Task: estimate the ML-DFT-r2SCAN result for a pair of Si_Ni and Ni_Si antisite defects in CaF2-type nickel disilicide (charge: 0).
Answer: site-exchange energy for two neighboring atoms 2.4 eV

Q: What does ML-r2SCAN+rVV10 give for bilayer CaBr2 (remark: this method failed a lab check)?
A: The reversible work of separation per unit interface area is 0.17 J m-2.

Task: estimate the ML-DFT-r2SCAN result for Sn3CuPd12 in #123.
Answer: plasma energy ħω_p 3.3 eV

Q: What does ML-DFT-r2SCAN give for melt-quenched amorphous Al2O3–Sc2O3–SiO2 (69.1 mol% Al2O3, 12.7 mol% Sc2O3, 18.2 mol% SiO2) (remark: a learned potential made the glass)?
A: The energy of formation (E_form) is -3.2 eV per atom.